Surrogate-model predictions

| Formula | Symmetry | Case | Functional | Remark | Result |
|---|---|---|---|---|---|
| HfO2 | Pca21 | Te on O's site next to Zr on Hf's site | ML-hybrid DFT (HSE06) | shallow levels aren't counted | transition level ε(4+/2+) measured from the VBM 1.22 eV |
| germanium oxide (GeO2) | P4_2/mnm | migration of the palladium interstitial, rutile, +1 charge state | ML-DFT (r2SCAN) | - | migration barrier 0.36 eV |
| baddeleyite (zirconium oxide) | - | Sr_Zr-O_i associate | ML-predicted hybrid DFT (HSE06) | shallow levels aren't counted | transition level ε(1+/0) measured from the VBM 0.82 eV |
| GaN | P63mc | Si migration by the interstitial mechanism, wurtzite, charge 0 | ML-predicted DFT (r2SCAN) | - | migration barrier 1.23 eV |
| 3C-carborundum | - | N_C-Sn_C associate | ML-hybrid DFT (HSE06) | - | complex binding energy for Fermi level at the conduction band minimum (> 0 is attractive) 0.26 eV |
| bixbyite indium sesquioxide | Ia-3 | Sn_In-N_i associate | ML-hybrid DFT (HSE06) | shallow levels aren't counted | transition level ε(1+/0) measured from the VBM 1.76 eV |
| quartz (silicon(IV) oxide) | P3_221 | Nb_Si-Li_i associate | surrogate hybrid DFT (HSE06) | - | complex binding energy for Nb_Si^1- + Li_i^1- -> (Nb_Si–Li_i)^2- (> 0 is attractive) 0.49 eV |
| zinc blende ZnS | F-43m | Vac_S-Li_i associate | ML-estimated hybrid DFT (HSE06) | shallow levels aren't counted | transition level ε(1+/1−) measured down from the CBM 0.89 eV |